Output of a DFT surrogate.

lithium aluminum osmium oxide Li<sub>4</sub>AlOsO<sub>6</sub> (space group C2); ML-r2SCAN meta-GGA; hole effective mass 5.9 m0
C<sub>14</sub>H<sub>12</sub>CoN<sub>4</sub> (space group C2/c); ML-r2SCAN+rVV10; hole effective mass 14.4 m0